Machine-learning estimates, not calculations

We ran estimated r²SCAN+rVV10 on trigonal Co<sub>2</sub>AlSi<sub>2</sub>(11-20) covered by orthorhombic W<sub>2</sub>C(101) and found that its interfacial work of separation is 3.82 J/m^2. We ran estimated r²SCAN+rVV10 on β-W(100) covered by cubic TaC(100) and found that its interfacial work of separation is 4.04 J/m^2.